Calculated results with some random noise added

m-hafnium dioxide, O_i by approximate HSE06 -> transition level ε(1+/0) measured down from the CBM 5.35 eV